At the ML-r2SCAN+rVV10 level, amorphous O62H38 at 2.240 g/cm³ (remark: a learned potential made the glass) shows an E$_{form}$ of -0.85 eV per atom.
At the ML-r2SCAN+rVV10 level, melt-quenched amorphous Sr–Si–O–N (34.3 at.% Sr, 12.1 at.% Si, 44 at.% O and 9.7 at.% N) (remark: a learned potential made the glass) shows an E$_{form}$ of -2.77 eV per atom.